ML-r2SCAN+rVV10 predicts that Fe2Se3Zn (Cmc2_1) (for T = 300 K) has an isotopically pure κ_ph of 9 W m-1 K-1.
ML-DFT-r2SCAN gives Li2NpSe3 (Cmmm) (temperature: 300) an average lattice thermal conductivity κ_L at 300 K without isotope scattering (Boltzmann transport equation, r2SCAN) of 2.1 W m-1 K-1.